1. Ag7 Cr8 Cu1 Hf8 S32 [Fmm2]: ML-r2SCAN and r2SCAN+rVV10 static permittivity 14.5
2. K2Cr3Co2SnF19 [I4/m]: ML-r2SCAN+U and HSE06 static permittivity 6.9
3. Al1 Be1 Sb1 Te1 [Pmn2_1]: ML-hybrid DFT (HSE06) static permittivity 9.7
4. Ca3 Cl3 P1 [Pm-3m]: ML-r2SCAN and r2SCAN+rVV10 static permittivity 9.4